Throughout this document, values are a machine-learned model's estimates of what the named functional would produce, not calculations or measurements. Some random noise has been added.

With estimated r²SCAN+rVV10, the relaxed separation work (lower of the values for leaving the impurity on the film or on the substrate) for Ca (111) on C-terminated WC (0001) with 8.4e14 atoms/cm² of Cl between them (remark: this method has passed no lab check, and failed one on pairs that react) is about 3.8 J/m^2.
Note that the estimated r²SCAN+rVV10 work of separation after relaxation for the interface between Cu (111) and B-terminated ReB₂ (0001) containing a sheet density of 9.8e14 O atoms per cm² (remark: this method has passed no lab check, and failed one on pairs that react) is 0.71 J/m^2.
The table lists the estimated r2SCAN meta-GGA work of adhesion (energy per area to part the interface into relaxed surfaces, leaving the impurity where the energy is lower) for the AgMg (110)/baddeleyite-structured ZrO₂ (111) boundary decorated with 7.4 B atoms per square nanometre (remark: not checked against measurements) as 0.8 J/m^2.
Estimated r2SCAN meta-GGA predicts the relaxed work of separation (impurity left on the energetically preferred surface) for Sn-terminated Zr₂SnC (0001) coated with Pb (001), with Zr impurities at 4.4e14 cm⁻² at the boundary (remark: not checked against measurements) to be about 1.8 J/m^2.
Estimated r2SCAN meta-GGA work of separation (relaxed, with the impurity staying on whichever surface gives the lower energy) for a layer of In (101) on a substrate of TiO2-terminated SrTiO₃ (001) with S at 10.5 atoms per nm² sandwiched between them (remark: not checked against measurements): 0.4 J/m^2.
Question: For the W (110)/CaF₂ (111) stack with a sheet density of 1.3e15 F atoms per cm² between the layers (remark: this method failed a lab check: a work of adhesion's change between two substrates), what is the work of separation (relaxed separated slabs minus the joined interface, per unit area, with the impurity on its preferred side) in estimated r²SCAN+rVV10? Answer: 0.5 J/m^2.
This section concerns the Ta (110)-on-YAlO₃ (100) interface carrying a sheet density of 3.9e14 B atoms per cm² (remark: this method failed a lab check: a work of adhesion's change between two substrates), whose relaxed film-substrate work of separation in estimated r²SCAN+rVV10 is about 1.8 J/m^2.
The estimated r2SCAN meta-GGA number for the relaxed separation work of a film of Ag (111) on Ta-terminated tungsten carbide-structured TaN (101̄1) with 7.1 atoms/nm² of H at the interface (remark: not checked against measurements) is 0.95 J/m^2.
In this work, the work of separation (relaxed, with the impurity staying on whichever surface gives the lower energy) for the Ni (001)/baddeleyite-structured HfO₂ (1̄11) junction incorporating O impurities at 5.7e14 cm⁻² (remark: this method failed a lab check: a work of adhesion's change between two substrates) at the estimated r²SCAN+rVV10 level is 1.2 J/m^2.
For Au (001)/IrSi (011) with 4.3e14 C atoms per square centimetre between film and substrate (remark: this method has passed no lab check, and failed one on pairs that react), the estimated r²SCAN+rVV10 separation energy per unit area (after relaxation, impurity kept on the side that minimizes the energy) is about 2.2 J/m^2.
Note on an interface holding an amount of C equivalent to 3/4 ML between Ti (0001) and Sr-terminated SrHfO₃ (010) (remark: not checked against measurements): work of separation with estimated r2SCAN meta-GGA is about 0.6 J/m^2.
In estimated r²SCAN+rVV10, the work of separation (relaxed, with the impurity staying on whichever surface gives the lower energy) associated with the Pd (001)/C-terminated WC (0001) interface after the addition of 9.1e14 S atoms per square centimetre (remark: this method has passed no lab check, and failed one on pairs that react) is 1.88 J/m^2.
The estimated r2SCAN meta-GGA work of separation after relaxation for Au (001) in contact with Pd₂Si (112̄1) across an interface containing 4.7e14 atoms/cm² of N (remark: not checked against measurements) is about 1.05 J/m^2.
The estimated r2SCAN meta-GGA data give the relaxed adhesion energy (work per area to split the interface, minimized over which surface keeps the impurity) for the Sb (0001)-on-C54-structured TiSi₂ (001) interface carrying 1.11 ML of O (remark: not checked against measurements) as 0.11 J/m^2.
